According to ML-r2SCAN meta-GGA, Hf6IrSb2 (No. 189) has a Fermi-surface rms average of vF of 4.54 ×10⁵ m/s.

According to ML-r2SCAN+rVV10, Ba3Cu6Pd3Se13Ti (No. 129) has a Fermi-surface rms average of vF of 2.33 ×10⁵ m/s.

At the ML-r2SCAN meta-GGA level, Al4As5Co14Sb (No. 65) shows a Fermi-surface rms average of vF of 2.89 ×10⁵ m/s.

At the ML-r2SCAN meta-GGA level, Mg3Na2Pb2Pd3Th3 (No. 35) shows a Fermi-surface rms average of vF of 3.02 ×10⁵ m/s.

At the ML-r2SCAN meta-GGA level, Hf2VRu5B2 (P4/mbm) shows a Fermi-surface rms average of vF of 3.45 ×10⁵ m/s.

At the ML-r2SCAN meta-GGA level, AgGa7Sr2 (No. 115) shows a Fermi-surface rms average of vF of 7.9 ×10⁵ m/s.

According to ML-r2SCAN+rVV10, Hg4SSeTe2 (No. 121) has a Fermi-surface rms average of vF of 4.10 ×10⁵ m/s.

At the ML-r2SCAN meta-GGA level, AgInLaY (No. 216) shows a Fermi-surface rms average of vF of 3.02 ×10⁵ m/s.